Estimates, from a fitted model

# ML-estimated highest phonon frequency [cm-1]
FeCdLi₂F₇, 610
Fe2MoO6, 849
NdCu2Sb2S3, 303
PtCuHf, 190
VEuSi₃Se₂O₁₄, 1115
CdCsCO₃F, 1462
Ta2CuO6, 901
Ba8Re2Mo3O24, 955
P₂S₃, 557
V₂Ni₃S₈, 459
TaBO₃, 1185
PbMnRb₃I₉, 158
Rb₂TeCl₄, 276
CoNa₃O₂, 510
LaMgSiHC₂, 1660
FeP3, 512